C6H8Cl2F3N3 (space group Cmcm)
functional: ML-r²SCAN+rVV10
energy of formation: -0.50 eV per atom

InTiS2 (space group C2/m, #12)
functional: ML-r2SCAN
energy of formation: -1.17 eV per atom

Zr4Re3Ru2W3 (space group I4/mmm, #139)
functional: ML-r2SCAN
energy of formation: -0.33 eV per atom

Zr2TiNb2O9 (space group P-42m, #111)
functional: ML-r²SCAN+U
energy of formation: -3.21 eV per atom